# Output of a DFT surrogate for known or invented materials

When NaKSOF6 (Cc) is calculated with ML-r2SCAN meta-GGA, the formation energy from the elements is -2.34 eV per atom.
When Pt3Nb2 (Pa-3) is calculated with ML-r2SCAN meta-GGA, the estimated energy band gap is 0.00 eV.